Machine-learning estimates, not calculations

With ML-HSE06, we obtain for the B_Si-Zn_Si pair in α-quartz SiO2 (remark: shallow levels aren't counted) a -2/-3 level below the conduction band minimum of 3.11 eV.
With ML-HSE06, we obtain for a complex of the Co_i defect and the Re_La substitutional defect at nearest-neighbour separation in A-La2O3 (remark: shallow levels aren't counted) a charge transition level (+2/+1) below the conduction band minimum of 1.82 eV.
With ML-HSE06, we obtain for O on N's site next to Sn on Al's site in wurtzite AlN (P63mc) (remark: shallow levels aren't counted) a +2/0 level below the conduction band minimum of 2.52 eV.
Calculations on one Mn atom in place of a host Zn atom and Al on the In sublattice on neighbouring sites in InGaZnO4 (P2/m) (an ordered alloy) with estimated HSE06 (remark: shallow levels aren't counted) yield a +3/+2 thermodynamic level below the CBM of 2.92 eV.
With estimated HSE06, we obtain for a complex of Mo substituting for In and substitutional Si on the In site at nearest-neighbour separation in bixbyite In2O3 (remark: shallow levels aren't counted) a CBM-referenced depth of ε(+4/+3) of 1.08 eV.
Calculations on the N_Se substitutional defect directly beside the Si-on-Se substitution in bulk 2H-WSe2 with ML-predicted HSE06 (remark: shallow levels aren't counted) yield a distance of the -1/-2 level below the conduction band of 0.34 eV.
Calculations on Ga on Al's site next to N on O's site in theta-Al2O3 with ML-estimated HSE06 (remark: shallow levels aren't counted) yield a CBM-referenced depth of ε(0/-1) of 4.04 eV.
With ML-HSE06, we obtain for Si on the Hf sublattice adjacent to one Co atom in an interstitial position in HfO2 (Pca21) (remark: shallow levels aren't counted) an energy of the +4/+3 transition below the conduction band bottom of 5.71 eV.